trigonal CdHgSe2 (P3221, no. 154)
functional: ML-HSE06+D3
predicted electronic band gap: 1.6 eV

Rb2Th(BO3)2 (R-3m)
functional: ML-DFT-HSE06
predicted electronic band gap: 5.6 eV

Rb2La3Y3O8 (P4/mmm)
functional: ML-DFT-HSE06
predicted electronic band gap: 0.0 eV

triclinic BaNaBr3 (P1, no. 1)
functional: ML-DD-r2SCANH with spin-orbit coupling
predicted electronic band gap: 7.0 eV

LaRhSe3 (Pnma)
functional: ML-HSE06 with spin-orbit coupling
predicted electronic band gap: 0.7 eV

orthorhombic NbZn4Cd11Te16 (Fmm2, no. 42)
functional: ML-DFT-HSE06
predicted electronic band gap: 0.7 eV

orthorhombic Ba2SiAg2Te5 (Pca21, no. 29)
functional: ML-QSGW
predicted electronic band gap: 2.0 eV

cubic InPC4N4 (P-43m, no. 215)
functional: ML-DD-RSH-CAM with spin-orbit coupling
predicted electronic band gap: 6.9 eV

triclinic C13F12Cl2N4SeHf (P-1, no. 2)
functional: ML-DFT-HSE06
predicted electronic band gap: 2.8 eV

BaNbF6 (C2/m)
functional: ML-DFT-HSE06
predicted electronic band gap: 2.3 eV

triclinic InZnRaSi2BS9 (P-1, no. 2)
functional: ML-DD-r2SCANH
predicted electronic band gap: 4.2 eV

triclinic Pt10Bi2Cu3Al3 (P1, no. 1)
functional: ML-DFT-HSE06
predicted electronic band gap: 0.0 eV